TiSe$_{2}$(0001) (P-3m1) covered by VB$_{2}$(10-11) (P6/mmm)
functional: ML-r2SCAN+rVV10
remark: this method failed a lab check
work of separation: 0.79 J/m²

LiYZn3Si4Te5 [P21/m]
functional: ML-r2SCAN+rVV10
shear modulus: 23.5 GPa

Ca-Hg-Bi compound CaHgBi$_{2}$ [I4/mmm, tetragonal], (1 1 2)-oriented surface
functional: ML-DFT (PBEsol)
work function: 3.87 eV

junction between In$_{0.625}$Ga$_{0.375}$As$_{0.25}$P$_{0.75}$ and InP, pseudomorphic on In$_{0.25}$Al$_{0.75}$As(001)
functional: ML-HSE06+SOC
remark: this method failed a lab check
electron barrier from the first layer into the second: -0.03 eV

Nb-W-Mo compound Nb$_{2}$W$_{6}$Mo$_{3}$ [C2/m, monoclinic]
functional: ML-r2SCAN meta-GGA
shear modulus: 128 GPa

NbRb$_{2}$Br$_{5}$Cl [I4mm, tetragonal]
functional: ML-r2SCAN+rVV10
electron effective mass: 1.67 m_e

amorphous Zr$_{0.7}$Ti$_{0.3}$O$_{2}$ on top of GaN
functional: ML-r2SCAN with hybrid band edges
remark: a learned potential made the glass; this method failed a lab check
electron barrier: 0.99 eV

Li$_{2}$Rb$_{4}$K$_{3}$Cs$_{3}$F$_{12}$ [R-3m, rhombohedral]
functional: ML-r2SCAN meta-GGA
electron effective mass: 0.53 m_e

junction between β-Al$_{0.5}$In$_{0.5}$GaO$_{3}$ and β-Al$_{1.25}$In$_{0.5}$Ga$_{0.25}$O$_{3}$, pseudomorphic on β-Al$_{0.5}$Ga$_{1.5}$O$_{3}$(001)
functional: an ML model of a dielectric-dependent hybrid+SOC
remark: this method failed a lab check
electron barrier from the first layer into the second: 0.49 eV

Ba-Pd-Bi compound BaPdBi$_{2}$ [Cmmm, orthorhombic]
functional: ML-r2SCAN+rVV10, quasi-harmonic to first order
mean linear thermal expansion at 300 K by r2SCAN: 15.7 10⁻⁶/K

CaMg$_{2}$As$_{2}$(0001) (P-3m1) covered by VN(100) (Fm-3m)
functional: ML-r2SCAN+rVV10 with HSE06 band edges
remark: this method failed a lab check
electron barrier: 1.17 eV

nickel manganese telluride (Ni$_{2}$MnTe$_{3}$) [P2$_{1}$/m, monoclinic]
functional: ML-r2SCAN meta-GGA
bulk modulus: 24.7 GPa